Figure 3. Structure of AlS, whose ML-estimated direct bandgap is 3.25 eV.